These calculated values have been blurred a little, so none is exact.

Approximate HSE06 puts the segregation energy from bulk Si for Tl in place of Ge or Si at the interface of Ge on Si(001) (1.69×10¹⁴ per cm²) at about -0.5 eV.
With exchange and correlation described by approximate r²SCAN, the segregation energy from bulk Si for substitutional B on Ge or Si sites at the Si0.5Ge0.5/Si(110) interface (areal density 1.19 × 10¹⁴ cm⁻²) (remark: the alloy is an ordered stand-in) is about -0.20 eV.
Here the bulk-to-interface segregation energy ΔE_seg (Si0.75Ge0.25 bulk reference) for B in place of Ge or Si at the interface of Si0.75Ge0.25 on Si(001) (1.69×10¹⁴ per cm²) (remark: the alloy is an ordered stand-in) is given by approximate HSE06 as about 0.0 eV.
Entry for antimony occupying the arsenic site at the boundary between the In0.5Al0.5As layer and the underlying In0.5Ga0.5As(001) (areal density 1.44 × 10¹⁴ cm⁻²): approximate r²SCAN bulk-to-interface segregation energy ΔE_seg (In0.5Ga0.5As bulk reference) = 0.00 eV.
Property: segregation energy from bulk Ge; system: Sb in place of Ge or Si at the interface of Ge on Si(001) (0.84×10¹⁴ per cm²); approximate r²SCAN value: -0.17 eV.
We consider tin substituted for gallium or indium at the interface between In0.5Ga0.5P and the GaAs(001) substrate (areal density 1.56 × 10¹⁴ cm⁻²), for which the approximate r²SCAN bulk-to-interface segregation energy ΔE_seg (GaAs bulk reference) is about 0.0 eV.
The entry for substitutional Zn on Ge or Si sites at the Si0.75Ge0.25/Si(001) interface (areal density 1.69 × 10¹⁴ cm⁻²) (remark: the alloy is an ordered stand-in) records the approximate HSE06 segregation energy from bulk Si as -0.34 eV.
If you need the segregation energy from bulk Si for substitutional S on Ge or Si sites at the Si0.75Ge0.25/Si(110) interface (areal density 1.19 × 10¹⁴ cm⁻²) (remark: the alloy is an ordered stand-in), approximate r²SCAN gives about 0.00 eV.
With the approximate HSE06 functional, the bulk-to-interface segregation energy ΔE_seg (Si0.5Ge0.5 bulk reference) for interstitial fluorine at the interface of Si0.5Ge0.5 grown on (001)-oriented germanium (areal density 1.55 × 10¹⁴ cm⁻²) (remark: the alloy is an ordered stand-in) works out to about -0.15 eV.
If you need the bulk-to-interface segregation energy ΔE_seg (In0.5Al0.5P bulk reference) for interstitial Cu at the In0.5Al0.5P/In0.5Ga0.5P(001) interface (areal density 0.78 × 10¹⁴ cm⁻²), approximate r²SCAN gives 0.0 eV.
Using approximate HSE06, we find that the bulk-to-interface segregation energy ΔE_seg (Si0.75Ge0.25 bulk reference) for the Si-on-Si0.75Ge0.25(001) heterojunction with Al incorporated on an interfacial Ge or Si lattice site (areal density 1.66 × 10¹⁴ cm⁻²) (remark: the alloy is an ordered stand-in) is about 0.02 eV.
For the segregation energy from bulk Ge of Li_i at the Ge/Si(110) heterointerface (areal density 0.8 × 10¹⁴ cm⁻²), approximate r²SCAN yields 0.1 eV.
Density functional theory with approximate HSE06 puts the segregation energy from bulk Si for substitutional B on Ge or Si sites at the Si0.5Ge0.5/Si(001) interface (areal density 1.69 × 10¹⁴ cm⁻²) (remark: the alloy is an ordered stand-in) at about -0.2 eV.
The approximate HSE06 data give the bulk-to-interface segregation energy ΔE_seg (Si0.75Ge0.25 bulk reference) for interstitial sodium at the interface of Si0.75Ge0.25 grown on (001)-oriented silicon (areal density 1.69 × 10¹⁴ cm⁻²) (remark: the alloy is an ordered stand-in) as 0.07 eV.
Here the bulk-to-interface segregation energy ΔE_seg (GaAs bulk reference) for interstitial F at the Al0.5Ga0.5As/GaAs(001) interface (areal density 1.56 × 10¹⁴ cm⁻²) is given by approximate r²SCAN as -0.82 eV.
Going by approximate HSE06, the bulk-to-interface segregation energy ΔE_seg (GaAs bulk reference) for beryllium substituted for aluminum or gallium at the interface between AlAs and the GaAs(001) substrate (areal density 1.56 × 10¹⁴ cm⁻²) should be about 0.0 eV.
